## InGaSb (In fraction 0.4375)/In0.25Al0.75As0.375Sb0.625 heterostructure, (001) orientation, at the in-plane lattice constant of GaSb
ML-HSE06 with spin–orbit coupling results
remark: this method failed a lab check
conduction band offset Ec(In0.25Al0.75As0.375Sb0.625) − Ec(In0.4375Ga0.5625Sb): 0.44 eV

## Li2Ba4Bi2O11 (Amm2)
ML-r2SCAN results
estimated band gap: 1.43 eV

## Mg7Ga2P2N10 (I-4), V_N
ML-DD-RSH-CAM results
remark: further charges may be stable
charge-state transition level (0/-) referenced to the VBM: 4.09 eV

## NiAl (110) bonded to ScB2 (10−11)
ML-r2SCAN+rVV10 results
remark: this method failed a lab check
ideal work of separation (W_sep): 2.87 J/m2

## Li12Cd5Zn4S15 (Imm2)
ML-HSE06 results
estimated band gap: 3.18 eV

## Mn3Sn5 (Pmmm)
ML-r2SCAN results
ΔEf: 0.03 eV atom⁻¹

## Na5Ga4Si4O16F (I-4)
ML-r2SCAN results
CBM effective mass: 0.49 m₀

## Tb3ReB7 (Cmcm)
ML-r2SCAN, quasi-harmonic to first order results
average linear CTE at 300 K (r2SCAN): 6.7 ppm/K